Properties predicted by machine learning for possibly hypothetical materials (not first-principles results):

the Ba2ZnN2(110) [I4/mmm]/Si(100) [Fd-3m] heterojunction, fit 2 was studied in ML-r²SCAN+rVV10 with HSE06 band edges, where its valence band step from Si to Ba2ZnN2 equals -0.55 eV.

Sr_i in orthorhombic strontium monoaluminate (SrAl2O4) (space group Cmcm) (Δμ at the growth limit of lowest defect ΔH_f) was studied in ML-r²SCAN with HSE06 band edges (remark: further charges may be stable), where its defect formation energy E^f for a mid-gap Fermi level equals 5.91 eV.

the (110) tetragonal Sn5TeSe4 surface (space group I4) (from the bulk band edges) was studied in ML-hybrid DFT (HSE06), where its VBM depth below vacuum equals 4.37 eV.

Within ML-r²SCAN+rVV10 with HSE06 band edges, monolayer BiOI on PdBi2 (remark: this method failed a lab check) is found to have an electron injection barrier of -0.48 eV.

rhombohedral CdBi2S4 (space group R-3m) was studied in ML-r²SCAN, quasi-harmonic to first order, where its direction-averaged linear expansion coefficient α_L(300 K) computed with the r2SCAN functional equals 16.1 10⁻⁶/K.

Within ML-r²SCAN with HSE06 band edges, Nb_Ni in trigonal barium nickel niobate (Ba3NiNb2O9) (space group P-3m1) (Δμ at the growth limit of lowest defect ΔH_f) (remark: further charges may be stable) is found to have a defect formation energy E^f for a mid-gap Fermi level of -1.60 eV.

rhombohedral In4BiAgSe8 (space group R3m) was studied in ML-r²SCAN+rVV10, where its predicted band gap E_g equals 0.00 eV.

Within ML-r²SCAN+rVV10, C2/c Ta2O5(100) on Fddd SrN6(001), fit 4 (remark: this method failed a lab check) is found to have an interface separation energy of 0.80 J/m².

Within ML-r²SCAN+rVV10 with HSE06 band edges, Pd(111) [Fm-3m] on top of In2Si2O7(010) [C2/m] (remark: this method failed a lab check) is found to have an electron injection barrier of 1.88 eV.

the (0001) rhombohedral Sc8C3NSe3 surface (space group R-3m) was studied in ML-DFT (r2SCAN), where its work function φ equals 4.66 eV.

P_Cr in triclinic Nb32CrBa3O56 (space group P1) (Δμ at the growth limit of lowest defect ΔH_f) was studied in ML-r²SCAN with HSE06 band edges (remark: further charges may be stable), where its defect formation energy E^f for a mid-gap Fermi level equals 0.42 eV.

Within ML-r²SCAN with HSE06's shift, 23.5La2O3–33.3ZrO2–24.7SiO2–18.5MgO glass (mol%) (remark: a learned potential made the glass; this method failed a lab check) is found to have a predicted E_g (Tauc) of 5.53 eV.

Within ML-r²SCAN+rVV10 with HSE06 band edges, P-3m1 Ni2In3(01-11) on R-3 MgTiO3(01-12), fit 3 (remark: this method failed a lab check) is found to have an electron injection barrier of 1.30 eV.

amorphous Mo89Zr11 oxide was studied in ML-r²SCAN+rVV10 (remark: a learned potential made the glass), where its elastic modulus (E) equals 44.3 GPa.

Within ML-r²SCAN+rVV10, Cs2KNaTe2 (space group Ibam) is found to have an effective mass of electrons of 0.29 m_0.

Within ML-DFT (r2SCAN), v_Ca[0] in monoclinic Ca5Ge2N6 (space group C2/m) (μ_Ca at the Ca-rich limit) is found to have a defect formation energy of 5.18 eV.

rhombohedral GaFeF6 (space group R-3) was studied in ML-hybrid DFT (HSE06), where its high-frequency dielectric constant equals 2.36.

Within ML-r²SCAN+rVV10 with HSE06 band edges, Te_Al in hexagonal Al2BaTe4 (space group P622) (Δμ at the growth limit of lowest defect ΔH_f) (remark: further charges may be stable) is found to have a defect formation energy E^f for a mid-gap Fermi level of 1.56 eV.

The (001) surface of C4H12O10Sr (space group P-1) was studied in ML-r²SCAN+rVV10, where its specific surface energy equals 0.33 J/m².

LaRhO3 (space group Pnma) was studied in ML-r²SCAN, quasi-harmonic to first order, where its direction-averaged linear expansion coefficient α_L(300 K) computed with the r2SCAN functional equals 7.0 10⁻⁶/K.

Within ML-DFT (r2SCAN), 80SiO2–11GeO2–9TiO2 glass (mol%) (remark: a learned potential made the glass) is found to have an ε(0) of 4.37.

50.5ZnO–41.9SnO2–7.5Al2O3 glass (mol%) was studied in ML-DFT (r2SCAN) (remark: a learned potential made the glass), where its ε(0) equals 13.6.

Within ML-r²SCAN+rVV10, 46.8B2O3–29SiO2–14.5Na2O–9.7ZnO glass (mol%) (remark: a learned potential made the glass) is found to have an elastic modulus (E) of 38.2 GPa.

hexagonal Zn17Li6Ga (space group P-62m) was studied in ML-DFT (r2SCAN), where its K_0 equals 68 GPa.

Within ML-r²SCAN+rVV10, a RuAl(110)/InTaO4(010) (wolframite structure) stack (remark: this method failed a lab check) is found to have a work of interfacial separation per unit area of 1.70 J/m².

Within ML-hybrid DFT (HSE06), triclinic C13H10BrNO (space group P-1) is found to have a predicted band gap E_g of 3.51 eV.

Within ML-DFT (r2SCAN), Sr5CaO6 (space group C2/m) (temperature: 300) is found to have a lattice contribution to the thermal conductivity at 300 K (directional average, single isotope per element, r2SCAN + BTE) of 6.5 W/(m K).

Within ML-r²SCAN with HSE06's shift, amorphous Hf71Sr24La5 oxide (remark: a learned potential made the glass; this method failed a lab check) is found to have a predicted E_g (Tauc) of 5.53 eV.

Within ML-r²SCAN+U, triclinic Co2Cr2O5F2 (space group P-1) is found to have an effective mass of electrons of 3.9 m_0.

Within ML-DFT (r2SCAN), monoclinic Zn6PdMg (space group C2/m) is found to have an E_form of -0.17 eV/atom.

Within ML-r²SCAN+rVV10 with HSE06 band edges, In(101) [I4/mmm] on top of CaMoO4(001) [I41/a] (remark: this method failed a lab check) is found to have an electron injection barrier of 0.42 eV.

Within ML-DFT (r2SCAN), Ca3Ti4Co9Sb6Pd6 (space group P3m1) is found to have an E_form of -0.51 eV/atom.